Machine-learning estimates (not first-principles results):

Compound & Symmetry & System & Method & Electron work function [eV] \\
\hline
(130)-oriented LaInGe$_2$ surface & Immm, orthorhombic & - & ML-DFT (r2SCAN) & 3.66 \\
Zr3TaS8 & R-3m & (0001) surface & ML-r2SCAN+rVV10 & 5.43 \\
(311)-oriented ZrGa$_2$ surface & Fd$\bar{3}$m, cubic & - & ML-DFT (PBEsol) & 4.08 \\
(001)-oriented In$_4$Zn$_3$Se surface & P2/c, monoclinic & - & ML-r2SCAN+rVV10 & 4.14 \\